TiN(001) on top of SrHfO3(001); ML-r2SCAN+rVV10 with HSE06 band edges; Schottky barrier to the conduction band: 1.29 eV